Estimates, from a fitted model

Table. ML-estimated Debye temperature θ_D [K].
MnSV 413
HfNbGa 297
ZnCl 183
CaPt2Zn2 218
Ca3Fe2O9Te 535
Dy0.25Ho0.75MgSn 268
InSb0.3P0.7 261
Bi4Pt3Tm3 185